Surrogate-model predictions for real and hypothetical materials:

Compound; Space group; Functional; Result
NaCo2P3S10; C2/c, monoclinic; ML-r2SCAN+U; ρ 2.64 g/cm^3
Ni5SnB2; Immm, orthorhombic; ML-r2SCAN meta-GGA; spectral reflectance R(λ) at 650 nm 59.8 %
Cu2Ta2O7; Fdd2, orthorhombic; ML-r2SCAN meta-GGA; elastic stiffness constant C66 59.2 GPa
Ca2AgSbO4; Fmm2; ML-r2SCAN meta-GGA; total infrared intensity 5643 km/mol
Sr3Ca13Ga9Fe3Ag6; I4/mmm; ML-r2SCAN meta-GGA; absolute value of the spin polarization at EF 0.9 %
ZrHf4Ru5; P4/mmm; ML-r2SCAN meta-GGA; ε2 at 1.5 eV excluding the intraband (Drude) term 24.3
Ir3Sn2P2; C2/m; ML-r2SCAN meta-GGA; ε2 at 1.25 eV excluding the intraband (Drude) term 21.3
Sr3InPb3Cl13; Cm, monoclinic; ML-r2SCAN+rVV10; atomization energy per atom with SOC 3.48 eV atom⁻¹
Ba2V8C3O18; Pbca, orthorhombic; ML-r2SCAN+U shifted to the HSE06 gap; V-number 10.2
Na2TiCr2In2Bi4O15; P1, triclinic; ML-HSE06 hybrid DFT; predicted fundamental gap including spin–orbit effects 3.06 eV
Sn3SeS2; P-3m1, trigonal; ML-r2SCAN+rVV10; ε2 at 5 eV excluding the intraband (Drude) term 5.18
Cs2MgBe2Se4; C2/m; ML-r2SCAN+rVV10; max. phonon frequency 567 1/cm
Ti2FIr2; C2, monoclinic; ML-r2SCAN meta-GGA; Debye-averaged speed of sound 2.68 km s⁻¹
ZnMnIrS6; P-31c, trigonal; ML-r2SCAN+U; specific heat cv at 298 K 0.401 kJ/(kg K)
K3Al3SF10; R3, rhombohedral; ML-r2SCAN meta-GGA; hole effective mass mh* in the (001) plane 20.0 m0
Ba2PaSb3; C2/m, monoclinic; ML-r2SCAN+rVV10 shifted to the HSE06 gap; coefficient of direct absorption for 589 nm light 43.5 per μm
Ti3Rh; Immm, orthorhombic; ML-r2SCAN meta-GGA; reflection dip wavelength λ_dip 394 nm
Ba3Hg2P4; C2/m, monoclinic; ML-r2SCAN+rVV10; ε2 at 1 eV excluding the intraband (Drude) term 3.81
ScRhSe; P2_13, cubic; ML-r2SCAN meta-GGA; maximum e33 over all directions 0.30 C/m²
Ce2TaBe4S4N3; Pca2_1, orthorhombic; ML-DFT (PBEsol); Fermi-level density of states 0.499 per eV per atom
Mg28Zr4Zn4In7Sn; Immm, orthorhombic; ML-r2SCAN meta-GGA; ρλ along the worst axis 41.7 ×10⁻¹⁶ Ω m²
SrV2O6; C222, orthorhombic; ML-r2SCAN+U; V/N 14.9 Å³ per atom
Y2TiInN; P4/mmm, tetragonal; ML-r2SCAN meta-GGA; ε2 at 1.5 eV excluding the intraband (Drude) term 19.4
BaNi5In2; Immm, orthorhombic; ML-r2SCAN meta-GGA; ε2 at 3 eV excluding the intraband (Drude) term 9.5